According to ML-r2SCAN+rVV10 with HSE06 band edges, Pt(100)/1L PbI2 (remark: this method failed a lab check) has a barrier height ΦBn of 0.9 eV.

According to ML-r2SCAN+U, Cs2K2Cd3O5 [P-1, triclinic] (remark: without LO-TO splitting) has a highest optical phonon frequency at Γ of 521 cm-1.

According to ML-r2SCAN+U+rVV10, Tl2CoI4 [P21/m, monoclinic] has a CBM effective mass of 10 m_0.

At the ML model of the study of adsorption in HSE06 (starting from r2SCAN+rVV10's structures) level, a MnCo4(113) slab [Fmmm, orthorhombic] shows a CO adsorption energy (HSE06) of -1.8 eV.